Crystal, Space group, Theory, Result
Sr3Mg12Sc3Pd4, C2, "ML-r2SCAN, quasi-harmonic to first order", mean linear thermal expansion at 300 K by r2SCAN 16.2 10⁻⁶/K
Sr8SiGe7O24, C2, "ML-r2SCAN, quasi-harmonic to first order", mean linear thermal expansion at 300 K by r2SCAN 9.4 10⁻⁶/K
ScVRuB6, Pmma, "ML-r2SCAN, quasi-harmonic to first order", mean linear thermal expansion at 300 K by r2SCAN 5.8 10⁻⁶/K
Zn12Ga7Bi7O32, P-3m1, ML-r2SCAN meta-GGA, mean linear thermal expansion at 300 K 5.1 ppm/K
Mg2TeSe, I-42d, ML-r2SCAN+rVV10, mean linear thermal expansion at 300 K 5.5 ppm/K
Tb3Ni19B10, C2/m, "ML-r2SCAN, quasi-harmonic to first order", mean linear thermal expansion at 300 K by r2SCAN 9.2 10⁻⁶/K
V12CoSi3, Pmmm, "ML-r2SCAN, quasi-harmonic to first order", mean linear thermal expansion at 300 K by r2SCAN 7.4 10⁻⁶/K
SrRh3Ge, Pm-3m, ML-r2SCAN meta-GGA, mean linear thermal expansion at 300 K 10.9 ppm/K
NiPd3AlSi3, R3, "ML-r2SCAN, quasi-harmonic to first order", mean linear thermal expansion at 300 K by r2SCAN 12.2 10⁻⁶/K
WFe8C, Pmn21, "ML-r2SCAN, quasi-harmonic to first order", mean linear thermal expansion at 300 K by r2SCAN 9.6 10⁻⁶/K
UScN2, Pnma, "ML-r2SCAN, quasi-harmonic to first order", mean linear thermal expansion at 300 K by r2SCAN 6.9 10⁻⁶/K
Th3PS2, Immm, ML-r2SCAN meta-GGA, mean linear thermal expansion at 300 K 8.4 ppm/K
Ta4PdPtS12, R3m, ML-r2SCAN meta-GGA, mean linear thermal expansion at 300 K 10.0 ppm/K
Cu2SnSe2Te, Cmc21, "ML-r2SCAN+rVV10, quasi-harmonic to first order", mean linear thermal expansion at 300 K by r2SCAN 10.0 10⁻⁶/K
Ca3AlAs3, Pnma, "ML-r2SCAN, quasi-harmonic to first order", mean linear thermal expansion at 300 K by r2SCAN 14.1 10⁻⁶/K
YPdAlSi2, I-4m2, "ML-r2SCAN, quasi-harmonic to first order", mean linear thermal expansion at 300 K by r2SCAN 11.9 10⁻⁶/K
Y4In2Pt9Au5, P4/mmm, ML-r2SCAN meta-GGA, mean linear thermal expansion at 300 K 12.0 ppm/K
zirconium boride, P6/mmm, ML-r2SCAN meta-GGA, mean linear thermal expansion at 300 K 5.0 ppm/K
Al3Cu2Se5, R3, ML-r2SCAN+rVV10, mean linear thermal expansion at 300 K 8.3 ppm/K
MgSc4Mn3N5, P2, "ML-r2SCAN, quasi-harmonic to first order", mean linear thermal expansion at 300 K by r2SCAN 8.6 10⁻⁶/K
Ba2Ca2Re6O19, I-4m2, "ML-r2SCAN, quasi-harmonic to first order", mean linear thermal expansion at 300 K by r2SCAN 5.3 10⁻⁶/K
Ti5Ni4Pd6, R3, "ML-r2SCAN, quasi-harmonic to first order", mean linear thermal expansion at 300 K by r2SCAN 11.0 10⁻⁶/K
BiGaS3, Pnma, ML-r2SCAN meta-GGA, mean linear thermal expansion at 300 K 13.3 ppm/K
Ba4As2Te, P-4, "ML-r2SCAN+rVV10, quasi-harmonic to first order", mean linear thermal expansion at 300 K by r2SCAN 15.1 10⁻⁶/K
IrPt, Pm-3m, "ML-r2SCAN, quasi-harmonic to first order", mean linear thermal expansion at 300 K by r2SCAN 8.8 10⁻⁶/K
Fe8Co2Si, R-3m, ML-r2SCAN meta-GGA, mean linear thermal expansion at 300 K 10.3 ppm/K
Zr8O, P-3m1, "ML-r2SCAN, quasi-harmonic to first order", mean linear thermal expansion at 300 K by r2SCAN 7.2 10⁻⁶/K
Dy8NS6, Fm-3m, "ML-r2SCAN, quasi-harmonic to first order", mean linear thermal expansion at 300 K by r2SCAN 10.1 10⁻⁶/K
Ta2PdC, P2, ML-r2SCAN+rVV10, mean linear thermal expansion at 300 K 6.0 ppm/K
Nb3Pt, Pc, "ML-r2SCAN, quasi-harmonic to first order", mean linear thermal expansion at 300 K by r2SCAN 6.8 10⁻⁶/K
Na4La2Sb6MoO21, P23, "ML-r2SCAN, quasi-harmonic to first order", mean linear thermal expansion at 300 K by r2SCAN 8.8 10⁻⁶/K
Ba3Ca4Al9Pt4Au12, P4/mmm, ML-r2SCAN meta-GGA, mean linear thermal expansion at 300 K 15.0 ppm/K